Machine-learning estimates, not calculations

{"formula": "monoclinic ZrO2", "sg": "P21/c", "case": "Sn on Zr's site next to Ti on Zr's site", "xc": "ML-estimated HSE06", "complex binding energy (isolated defects minus complex) for Fermi level at the host's own trapped hole's level [eV]": -0.03}
{"formula": "alpha-quartz SiO2", "sg": "P3221", "case": "Cd on Si's site next to a vacancy of Si", "xc": "ML-HSE06", "remark": "shallow levels aren't counted", "(1+/0) charge transition level above the VBM [eV]": 0.81}
{"formula": "OZn", "case": "pair made of Cr in an interstitial position and a S atom occupying an O lattice site", "xc": "ML-HSE06", "complex binding energy (isolated defects minus complex) for E_F = E_v + E_g/2 [eV]": 0.11}
{"formula": "4H-CSi", "sg": "P6₃mc", "case": "vacancy-assisted diffusion of substitutional Cd on C sites, +2 charge state", "xc": "surrogate r²SCAN", "migration barrier [eV]": 4.59}
{"formula": "Si", "case": "pair made of Be in an interstitial position and a substitutional O atom", "xc": "estimated HSE06", "complex binding energy (isolated defects minus complex) for (O_Si–Beᵢ) (q = 0) formed from O_Si (q = 0) + Beᵢ (q = 0) [eV]": 1.9}
{"formula": "monoclinic HfO₂", "sg": "P2₁/c", "case": "pair made of Na in an interstitial position and Mn in an interstitial position", "xc": "ML-HSE06", "remark": "shallow levels aren't counted", "(4+/3+) charge transition level above the VBM [eV]": 1.82}
{"formula": "rutile GeO₂", "case": "pair made of Li in an interstitial position and an As atom occupying an O lattice site", "xc": "estimated HSE06", "complex binding energy (isolated defects minus complex) for (As_O–Liᵢ) (q = +6) formed from As_O (q = +5) + Liᵢ (q = +1) [eV]": -1.13}
{"formula": "zinc-blende InP", "sg": "F-43m", "case": "Ag on In's site next to interstitial C", "xc": "estimated HSE06", "complex binding energy (isolated defects minus complex) for (Ag_In–Cᵢ) (q = +1) formed from Ag_In (q = -1) + Cᵢ (q = +2) [eV]": 1.58}
{"formula": "AlN", "case": "aluminum divacancy", "xc": "surrogate HSE06", "complex binding energy (isolated defects minus complex) for (Va_Al–Va_Al) (q = +1) formed from Va_Al (q = 0) + Va_Al (q = +1) [eV]": 0.83}
{"formula": "AsGa", "case": "pair made of Be in an interstitial position and a Cl atom occupying an As lattice site", "xc": "estimated HSE06", "complex binding energy (isolated defects minus complex) for neutral defects [eV]": 0.9}
{"formula": "sinoite (N₂OSi₂)", "case": "pair made of a Li atom occupying a Si lattice site and a Fe atom occupying a Si lattice site", "xc": "ML-predicted HSE06", "complex binding energy (isolated defects minus complex) for (Fe_Si–Li_Si) (q = -2) formed from Fe_Si (q = -1) + Li_Si (q = -1) [eV]": 0.17}
{"formula": "GaN", "case": "pair made of a Ti atom occupying a Ga lattice site and a Si atom occupying a Ga lattice site", "xc": "surrogate HSE06", "remark": "shallow levels aren't counted", "(2+/1+) charge transition level above the VBM [eV]": 2.35}
{"formula": "θ-Al₂O₃", "sg": "C2/m", "case": "Ni hopping between interstitial positions, +1 charge state", "xc": "surrogate r²SCAN", "migration barrier [eV]": 0.23}
{"formula": "ZrSiO4", "sg": "I41/amd", "case": "Li on Si's site next to Y on Zr's site", "xc": "ML-estimated HSE06", "complex binding energy (isolated defects minus complex) for p-type limit, E_F = E_v [eV]": 0.79}
{"formula": "c-BN", "case": "pair made of Na in an interstitial position and Cu in an interstitial position", "xc": "ML-estimated HSE06", "complex binding energy (isolated defects minus complex) for (Cuᵢ–Naᵢ) (q = +1) formed from Cuᵢ (q = 0) + Naᵢ (q = +1) [eV]": 0.75}
{"formula": "β-Si3N4", "sg": "P63/m", "case": "C on N's site next to Ga on Si's site", "xc": "ML-estimated HSE06", "complex binding energy (isolated defects minus complex) for (C_N–Ga_Si) (q = -2) formed from C_N (q = -1) + Ga_Si (q = -1) [eV]": -1.05}
{"formula": "SeZn", "case": "vacancy-assisted diffusion of substitutional W on Zn sites, +2 charge state", "xc": "estimated r²SCAN", "migration barrier [eV]": 1.91}
{"formula": "MgO", "case": "pair made of Co in an interstitial position and a Ba atom occupying a Mg lattice site", "xc": "ML-predicted HSE06", "complex binding energy (isolated defects minus complex) for (Ba_Mg–Coᵢ) (q = +2) formed from Ba_Mg (q = 0) + Coᵢ (q = +2) [eV]": 0.1}
{"formula": "rhombohedral LiO₃Ta", "sg": "R3c", "case": "Re hopping between interstitial positions, neutral", "xc": "estimated r²SCAN", "migration barrier [eV]": 1.59}
{"formula": "c-In₂O₃", "case": "pair made of F in an interstitial position and a Ta atom occupying an In lattice site", "xc": "ML-predicted HSE06", "remark": "shallow levels aren't counted", "(2+/1+) charge transition level above the VBM [eV]": 0.31}
{"formula": "cubic O₃Y₂", "sg": "Ia3̄", "case": "pair made of a Zr atom occupying an Y lattice site and a Li atom occupying an Y lattice site", "xc": "estimated HSE06", "remark": "shallow levels aren't counted", "(1-/2-) charge transition level above the VBM [eV]": 5.55}